Within ML-r2SCAN, quasi-harmonic to first order, Nb5Rb4P4 (space group I4/m) is found to have a r²SCAN orientation-averaged coefficient of linear thermal expansion at 300 K of 16.0 ppm/°C.